Estimated by a model fitted to DFT

Within ML-predicted HSE06, the Fe_Si-Zn_Si complex in diamond cubic Si is found to have a binding energy with the Fermi level at mid-gap of 1.19 eV.

Within ML-HSE06, In on Hf's site next to Re on Zr's site in HfZrO4 [Pc] (an ordered alloy) is found to have a charge-conserving binding energy for In_Hf(-1) + Re_Zr(-1) → In_Hf–Re_Zr(-2) of -0.04 eV.